About these data: all values are estimated by a machine-learned model of the named method and are neither calculated nor measured. Some random noise has been added.

For Se at a site normally held by Ge at the boundary between Ge(001) and a film of TiAl2 (relaxed from COD 1528043) (remark: an idealized interface), ML-estimated r2SCAN gives the segregation energy (best interface site versus semiconductor bulk, negative values favour pile-up) as about -2.7 eV.
Q: What is the ML-estimated r2SCAN best-site segregation energy (interface minus semiconductor interior) for an interface between amorphous Dy0.9Si0.1O1.55 and SiGe(001) containing the H interstitial (remark: an idealized interface; a learned potential made the glass)? A: -2.66 eV.
Question: For an interface between Ni3Sn4 and Si(111) containing the P_Si substitutional defect (remark: an idealized interface), what is the segregation energy (final minus initial energy as the dopant leaves the semiconductor interior for the best interface site) in ML-estimated r2SCAN? Answer: -0.84 eV.
ML-estimated r2SCAN | S substituting for Si at the interface between CaGe and Si(110) (remark: an idealized interface) | interface segregation energy (lowest-energy interface site minus semiconductor bulk site) | about -2.69 eV
Using ML-estimated r2SCAN, we find that the best-site segregation energy for a single Te atom replacing Si at the Si(001) face beneath a layer of Li (bcc) (remark: an idealized interface) is -4.1 eV.
For the interfacial segregation energy for the TaRh3/Si(110) interface with the Cu_i defect (remark: an idealized interface), the ML-estimated r2SCAN value is -1.4 eV.
Within the ML-estimated r2SCAN approximation, the dopant segregation energy (positive if the dopant prefers the semiconductor interior to every interface site) for the AuGa2/SiGe(001) interface with the C interstitial (remark: an idealized interface) takes the value about -1.6 eV.
